# Learned estimates of DFT results for known or invented materials

R-3m Sr2NI(0001) on P4/nmm ThOTe(001) by ML-r2SCAN+rVV10 (remark: this method failed a lab check) -> W_sep 0.16 J/m2
La2O2S(01-11)/Sm2O2S(0001) interface by ML-r2SCAN+rVV10 (remark: this method failed a lab check) -> W_sep 1.32 J/m2
CdTe(110)/As2Se3(010) interface by ML-r2SCAN+rVV10 (remark: this method failed a lab check) -> W_sep 0.24 J/m2
MgO(100)/In4Se3(010) interface by ML-r2SCAN+rVV10 (remark: this method failed a lab check) -> W_sep 0.25 J/m2
C2/m SrBi2O4(100) on P-6m2 WC(11-20) by ML-r2SCAN+rVV10 (remark: this method failed a lab check) -> W_sep 1.50 J/m2
Ru(0001)/GaSb(110) interface by ML-r2SCAN+rVV10 (remark: this method failed a lab check) -> W_sep 2.54 J/m2
Tm(10-10)/ScB2(10-11) interface by ML-r2SCAN+rVV10 (remark: this method failed a lab check) -> W_sep 2.82 J/m2
SrCl2(111)/As2Te3(001) interface by ML-r2SCAN+rVV10 (remark: this method failed a lab check) -> W_sep 0.18 J/m2
Ca(111)/Mg3Sb2(10-11) interface by ML-r2SCAN+rVV10 (remark: this method failed a lab check) -> W_sep 1.08 J/m2
Pt2Si3(0001)/Cs2TeBr6(100) interface by ML-r2SCAN+rVV10 (remark: this method failed a lab check) -> W_sep 0.34 J/m2
Fm-3m K2Se(111) on Fm-3m SrS(100) by ML-r2SCAN+rVV10 (remark: this method failed a lab check) -> W_sep 0.34 J/m2
hexagonal GaN(10-10)/hexagonal La(0001) interface by ML-r2SCAN+rVV10 (remark: this method failed a lab check) -> W_sep 2.87 J/m2
I-42m Cu2ZnSiTe4(001) on C2/c CaAl4O7(110) by ML-r2SCAN+rVV10 (remark: this method failed a lab check) -> W_sep 0.88 J/m2
YP(100)/AlN(0001)A interface by ML-r2SCAN+rVV10 (remark: this method failed a lab check) -> W_sep 2.07 J/m2
SrNb2O6(010)/RbO(001) interface, coincidence cell 2 by ML-r2SCAN+rVV10 (remark: this method failed a lab check) -> W_sep 0.40 J/m2
GaAs(100)/GaF3(0001) interface by ML-r2SCAN+rVV10 (remark: this method failed a lab check) -> W_sep 1.30 J/m2
Ca3GeO(121)/ZnIn2Se4(001) interface by ML-r2SCAN+rVV10 (remark: this method failed a lab check) -> W_sep 1.78 J/m2
Pt(111)/cubic CdS(110) interface by ML-r2SCAN+rVV10 (remark: this method failed a lab check) -> W_sep 1.66 J/m2
Cmcm TiSi2(010) on R-3m B6O(10-11) by ML-r2SCAN+rVV10 (remark: this method failed a lab check) -> W_sep 3.53 J/m2
P21/c XeF3(010) on P-3m1 SnSe2(0001) by ML-r2SCAN+rVV10 (remark: this method failed a lab check) -> W_sep 0.16 J/m2
SrPd5(10-10)/LaPt2(110) interface by ML-r2SCAN+rVV10 (remark: this method failed a lab check) -> W_sep 3.74 J/m2
NbGe2(10-10)/LaVO4(001) interface by ML-r2SCAN+rVV10 (remark: this method failed a lab check) -> W_sep 1.30 J/m2
Cmcm MgTi2O5(001) on R-3m SrCN2(01-12) by ML-r2SCAN+rVV10 (remark: this method failed a lab check) -> W_sep 1.06 J/m2
PaN(100)/CoGe2(201) interface by ML-r2SCAN+rVV10 (remark: this method failed a lab check) -> W_sep 2.60 J/m2
HfIr3(110)/SiS2(110) interface, coincidence cell 2 by ML-r2SCAN+rVV10 (remark: this method failed a lab check) -> W_sep 1.63 J/m2
Fm-3m Pt(100) on Pm-3m Ti3InN(100) by ML-r2SCAN+rVV10 (remark: this method failed a lab check) -> W_sep 5.27 J/m2
P41212 Ti5Si4(001) on P4/nmm BaHCl(101), fit 4 by ML-r2SCAN+rVV10 (remark: this method failed a lab check) -> W_sep 1.25 J/m2
SrHg(100)/rhombohedral LaAlO3(11-20) interface by ML-r2SCAN+rVV10 (remark: this method failed a lab check) -> W_sep 1.10 J/m2
P41212 TeO2(101) on P-3m1 La2O3(0001) by ML-r2SCAN+rVV10 (remark: this method failed a lab check) -> W_sep 0.85 J/m2
Rb2Se3(010)/GeSb2Te4(0001) interface by ML-r2SCAN+rVV10 (remark: this method failed a lab check) -> W_sep 0.33 J/m2
VTc(110)/YPd3(110) interface by ML-r2SCAN+rVV10 (remark: this method failed a lab check) -> W_sep 4.11 J/m2
TmAu(111)/BaSnF6(11-20) interface by ML-r2SCAN+rVV10 (remark: this method failed a lab check) -> W_sep 3.39 J/m2